Surrogate-model predictions

compound, method, remark, W_sep [J/m^2]
tetragonal Rb2CaH4(001) deposited on β-BiF3(010), ML-predicted r2SCAN+rVV10, -, 0.29
Pm-3n V3Ge(110) on P63/mcm Hf5Si3(10-10), ML-predicted r2SCAN+rVV10, -, 4.65
α-Ti2Se(010) deposited on tetragonal Nb4O5(201), ML-predicted r2SCAN+rVV10, -, 2.51
Ni(001)/LaAlO3(11−20) (rhombohedral perovskite structure) interface, ML-predicted r2SCAN+rVV10, this method failed a lab check: a work of adhesion's change between two substrates, 1.61